InGaP2(112) [zincblende (110)] deposited on Cu(111), lattice match 3 was studied in ML-r²SCAN+rVV10 (remark: this method failed a lab check), where its ideal work of separation equals 2.0 J/m^2.
amorphous Hf74N20Fe6 oxide was studied in ML-r²SCAN+rVV10 (remark: a learned potential made the glass), where its volumetric mass density equals 8.3 g cm⁻³.
Within ML-HSE, a-Te21Al12.2Sc5O49.4N12.3 (remark: a learned potential made the glass) is found to have a predicted band gap E_g including band-tail states of 3.1 eV.
Ru9Si7 (I-42m) was studied in ML-r²SCAN, where its ΔH_f equals -0.5 eV/atom.
ordered Ba0.375Sr0.625TiO3 (P4/mmm) was studied in ML-HSE, where its predicted band-gap energy equals 3.2 eV.
Within ML-r²SCANh, Mn11GaGe11O33(AlO3) (P1) is found to have a ΔH_f of -2.0 eV/atom.
The (0001) face of Bi3Al3Mo2S13 (P312) was studied in ML-r²SCAN+rVV10, where its E_vac − E_VBM equals 5.0 eV.
Within ML-r²SCAN, Na3CeNp2S6 (C2/m) is found to have a total (electronic + ionic) dielectric constant of 14.